Within ML-r2SCAN meta-GGA, orthorhombic Mn3TeSe2 [Ibam] is found to have a highest magnetic moment on any atom of 4.2 μB.

Within ML-r2SCAN meta-GGA, tetragonal Mn2Sn [I4/mcm] is found to have a highest magnetic moment on any atom of 4.0 μB.

Within ML-r2SCAN meta-GGA, Mn4Si2SnGe [Cmcm] is found to have a highest magnetic moment on any atom of 3.09 μB.

Within ML-r2SCAN+U+rVV10, orthorhombic CoMoSO6 [P2_12_12] is found to have a highest magnetic moment on any atom of 2.68 μB.